Learned estimates of DFT results for possibly hypothetical materials:

- trigonal Hf2 S4 Zn1 (space group P-3m1), interstitial Zn (Zn_{i}) diffusion, path: the easiest: ML-r2SCAN+rVV10 on a learned potential's paths migration barrier 0.60 eV
- cubic Be1 S1 (space group F-43m), interstitial Be (Be_{i}) diffusion, ion charge: 2, path: the easiest: ML-HSE06 on a learned potential's paths migration barrier 0.78 eV